Calculated results with some random noise added

## HfZrO4 (space group Pc), La_Hf substitution next to a Si_Hf substitution, an ordered alloy
approximate HSE06 results
remark: the host may rearrange around La_Hf–Si_Hf(+2); the host may rearrange around La_Hf(+1)
complex binding energy, La_Hf(+1) + Si_Hf(+1) → La_Hf–Si_Hf(+2): 0.59 eV

## wurtzite AlN, S atom occupying a N site beside a S_N substitution
approximate HSE06 results
energy released by the reaction S_N(0) + S_N(+1) → S_N–S_N(+1): -0.05 eV